Properties predicted by machine learning for real and hypothetical materials (not simulated directly):

| formula | theory | contact potential difference V_CPD [eV] |
|---|---|---|
| Fm-3m NbN(100) on C2/m TaAs2(100) | ML-r2SCAN+rVV10 | -1.90 |
| HfMo2(100)/titanium monoselenide (10-10) interface | ML-r2SCAN+rVV10 | -0.19 |
| R-3m LiPb(10-11) on P6/mmm YGa2(10-11) | ML-r2SCAN+rVV10 | -0.66 |
| ScPd3(100)/dimolybdenum carbide (111) interface | ML-r2SCAN+rVV10 | 0.55 |
| ScRh3(100)/FeNi3(100) interface | ML-r2SCAN+rVV10 | 0.14 |
| Zr9S2(001)/zirconium diboride (11-20) interface, coincidence cell 3 | ML-r2SCAN+rVV10 | -0.65 |
| hafnium dihydride (101)/LaCu2(10-11) interface | ML-r2SCAN+rVV10 | 0.60 |
| Pa-3 PdAs2(100) on P63/mmc Hf(0001) | ML-r2SCAN+rVV10 | 0.42 |
| dihafnium sulfide (0001)/Ru4Si3(010) interface | ML-r2SCAN+rVV10 | -0.34 |
| silver(111)/molybdenum diboride (10-14) interface | ML-r2SCAN+rVV10 | -0.32 |
| tantalum hemicarbide (10-10)/titanium digermanide (111) interface | ML-r2SCAN+rVV10 | -0.35 |
| niobium diboride (10-11)/dinickel germanide (001) interface, coincidence cell 3 | ML-r2SCAN+rVV10 | -0.33 |
| vanadium(100)/TaRu(101) interface | ML-r2SCAN+rVV10 | -0.77 |
| tantalum nitride (10-10) [P-62m]/TbZn(111) interface | ML-r2SCAN+rVV10 | 0.89 |
| hafnium(0001)/scandium monoselenide (100) interface | ML-r2SCAN+rVV10 | 1.58 |
| platinum(111)/ThGe(100) interface | ML-r2SCAN+rVV10 | 2.02 |
| YMg(100)/neodymium monoselenide (100) interface | ML-r2SCAN+rVV10 | 0.48 |
| P21212 Pd7Se4(010) on P63/mmc Mg(10-11) | ML-r2SCAN+rVV10 | 1.19 |
| PdGa(110)/cubic tantalum arsenide (100) interface, coincidence cell 2 | ML-r2SCAN+rVV10 | 0.66 |
| copper monotelluride (001)/dimolybdenum carbide (010) interface | ML-r2SCAN+rVV10 | 0.30 |
| iridium(100)/lanthanum tristannide (100) interface | ML-r2SCAN+rVV10 | 1.72 |
| lanthanum monosulfide (100)/niobium tetratelluride (100) interface | ML-r2SCAN+rVV10 | -2.76 |
| P-6m2 NbN(10-10) on Pm-3m SrMg(100) | ML-r2SCAN+rVV10 | 2.44 |
| ScRh3(111)/α-W(110) interface, coincidence cell 2 | ML-r2SCAN+rVV10 | -0.61 |